Surrogate-model predictions

I4/mmm TaNi2(001)/Imma Zn2SnO4(001) [spinel (100)]
functional: ML-estimated r2SCAN+rVV10
remark: this method failed a lab check: work of separation
work of separation (WoS): 2.51 J m⁻²

Pm-3n Nb3Pt(111)/R-3m KLaO2(0001)
functional: ML-estimated r2SCAN+rVV10
remark: this method failed a lab check: work of separation
work of separation (WoS): 0.66 J m⁻²

P6_3/mmc Ti2GaN(0001)/P6_3/mmc Ti(10-10)
functional: ML-estimated r2SCAN+rVV10
work of separation (WoS): 4.46 J m⁻²

P3_121 GaPO4(0001)/P-3m1 SrMg2N2(0001)
functional: ML-estimated r2SCAN+rVV10
work of separation (WoS): 2.53 J m⁻²

Pnma PdGe(101)/I4/m Nb4N5(100)
functional: ML-estimated r2SCAN+rVV10
work of separation (WoS): 1.83 J m⁻²

Pmmn RuB2(100)/R-3c Al2O3(0001)
functional: ML-estimated r2SCAN+rVV10
remark: this method failed a lab check: work of separation
work of separation (WoS): 1.4 J m⁻²

Fdd2 Sr3P4(100)/Pbca PdSe2(001)
functional: ML-estimated r2SCAN+rVV10
work of separation (WoS): 0.79 J m⁻²

R-3 SbI3(01-12)/R-3m Sb2Te2Se(0001)
functional: ML-estimated r2SCAN+rVV10
work of separation (WoS): 0.21 J m⁻²

I4/mmm WSi2(001)/Fm-3m La(110)
functional: ML-estimated r2SCAN+rVV10
work of separation (WoS): 3.14 J m⁻²

P63/mmc Ru(10-11) on Pm-3m NdHg(111)
functional: ML-estimated r2SCAN+rVV10
work of separation (WoS): 3.47 J m⁻²

P6_3/mmc Ti(10-10)/C2/m As2Te3(001)
functional: ML-estimated r2SCAN+rVV10
remark: this method failed a lab check: work of separation
work of separation (WoS): 3.62 J m⁻²

P63mc CdS(11-20) on F-43m BeS(100)
functional: ML-estimated r2SCAN+rVV10
work of separation (WoS): 1.19 J m⁻²